P4/nmm BiOI(001) on P63/mmc InSe(0001); ML-r2SCAN+rVV10 (remark: this method failed a lab check); work per unit area to separate the interface into two free surfaces 0.21 J/m²
TaGe2(10-10)/W2B(001); ML-r2SCAN+rVV10 (remark: this method failed a lab check); work per unit area to separate the interface into two free surfaces 4.47 J/m²
Fm-3m Li2Te(111) on P63mc ZnO(10-10); ML-r2SCAN+rVV10 (remark: this method failed a lab check); work per unit area to separate the interface into two free surfaces 1.00 J/m²
ScAlN2(010) [wurtzite (10-10)]/RbIO3(11-20); ML-r2SCAN+rVV10 (remark: this method failed a lab check); work per unit area to separate the interface into two free surfaces 1.38 J/m²
Mg(0001)/AlAsO4(0001); ML-r2SCAN+rVV10 (remark: this method failed a lab check); work per unit area to separate the interface into two free surfaces 1.96 J/m²
CoAl(110)/RbNdSe2(0001); ML-r2SCAN+rVV10 (remark: this method failed a lab check); work per unit area to separate the interface into two free surfaces 0.33 J/m²
ZrGe2(021)/K2O(111); ML-r2SCAN+rVV10 (remark: this method failed a lab check); work per unit area to separate the interface into two free surfaces 0.47 J/m²
Fm-3m TiN(100) on Cm B4C(010); ML-r2SCAN+rVV10 (remark: this method failed a lab check); work per unit area to separate the interface into two free surfaces 2.31 J/m²